Machine-learning estimates, not calculations

compound, space group, case, functional, result
C, Fd-3m, nearest-neighbour pair of substitutional Sb on the C site and the Be_C substitutional defect, estimated HSE06, binding energy of the complex formed via Be_C(-1) + Sb_C(+1) → Be_C–Sb_C(0) 2.85 eV
HfZrO4, Pc, "Ag on Zr's site next to a vacancy of Hf, an ordered alloy", ML-estimated HSE06, binding energy of the complex formed via Ag_Zr(-3) + v_Hf(-1) → Ag_Zr–v_Hf(-4) 0.45 eV